ML estimates for possibly hypothetical materials

| crystal | symmetry | case | theory | remark | result |
|---|---|---|---|---|---|
| ScNi4Sb2 | P-1 | - | ML-HSE06 with spin-orbit coupling | - | predicted band gap 0.00 eV |
| BeAl4O8H3 | P-6m2 | - | ML-r2SCAN | - | electronic permittivity 2.99 |
| CuY4Te | No. 62 | Cu–Y antisite pair, charge: 0 | ML-r2SCAN | - | energy to exchange two nearby atoms 2.35 eV |
| VH2/Si(110), with Te segregation | - | - | ML-r2SCAN | - | interface energy 1.14 J/m² |
| a-Al2O3 with a HfSi overlayer | - | - | ML-r2SCAN | a learned potential made the glass; this method failed a lab check | effective work function 3.73 eV |
| Mn3Mg24Ge5 | P4/mmm | (001) surface | ML-r2SCAN | - | surface energy 0.78 J/m2 |
| InMnBa2Se5 | No. 36 | - | ML-r2SCAN+rVV10 | without LO-TO splitting | highest zone-center phonon 262 cm-1 |
| ZrFe2GeIr | I4mm | (001) surface | ML-RPBE | - | adsorption energy of C by RPBE 1.81 eV |
| Pm-3m ScPt3(110) on P4mm BaTiO3(100), fit 3 | - | - | ML-r2SCAN+rVV10 with HSE06 band edges | this method failed a lab check | electron barrier 0.27 eV |
| amorphous Ge24Sb12As64 | - | - | ML-r2SCAN+D3 | a learned potential made the glass | formation energy 0.00 eV/atom |
| cubic PbSe(100) grown on cubic BaTe(100) | - | - | ML-r2SCAN+rVV10 | this method failed a lab check | work of separation 0.54 J/m² |
| barium hexafluorostannate (BaSnF6) | No. 148 | zinc dopant on a tin site | ML-r2SCAN with HSE06 band edges | further charges may be stable | transition level above valence band (0/-1) 3.25 eV |